# Values estimated by a neural network for possibly hypothetical materials

SrLa2PuAg8 in R-3 was studied in ML-r2SCAN, where its resistivity ρ at 300 K equals 67 μΩ·cm.
NiAuIn₃ in #156 was studied in ML-r2SCAN, where its resistivity ρ at 300 K equals 9.0 μΩ·cm.
Within ML-PBEsol, Ca₂Ni₁₂Bi₇ in #174 is found to have a resistivity ρ at 300 K of 74 μΩ·cm.
Within ML-r2SCAN, CaIrSb₂ in #63 is found to have a resistivity ρ at 300 K of 41.9 μΩ·cm.
Within ML-r2SCAN, EuSc₃Zn₂Si₇ in #44 is found to have a resistivity ρ at 300 K of 44.7 μΩ·cm.
Fe3Co4 in I4/mmm was studied in ML-PBEsol+SOC, where its resistivity ρ at 300 K equals 2.84 μΩ·cm.
Within ML-r2SCAN, TiRh2Cu in P4/nmm is found to have a resistivity ρ at 300 K of 15.6 μΩ·cm.
Within ML-r2SCAN, Zr₄BS₃ in #12 is found to have a resistivity ρ at 300 K of 33.2 μΩ·cm.
Re₄OsC in #166 was studied in ML-r2SCAN, where its resistivity ρ at 300 K equals 16.3 μΩ·cm.
Within ML-r2SCAN, KNb2O5 in Cmcm is found to have a resistivity ρ at 300 K of 78 μΩ·cm.
Within ML-r2SCAN, Y₇Hf₁₄ThSc₂C₂₄ in #12 is found to have a resistivity ρ at 300 K of 31.2 μΩ·cm.
In₃Si₂Pd₅C₂F₃ in #2 was studied in ML-r2SCAN, where its resistivity ρ at 300 K equals 40.3 μΩ·cm.
LiTe₂ in #205 was studied in ML-r2SCAN, where its resistivity ρ at 300 K equals 90 μΩ·cm.
Within ML-r2SCAN, Sm₂CuIn₃ in #156 is found to have a resistivity ρ at 300 K of 37.3 μΩ·cm.
Within ML-r2SCAN, Heusler Pt₂ScIn is found to have a resistivity ρ at 300 K of 18.1 μΩ·cm.
Within ML-PBEsol, Gd5Ni2Rh6 in R-3m is found to have a resistivity ρ at 300 K of 42.9 μΩ·cm.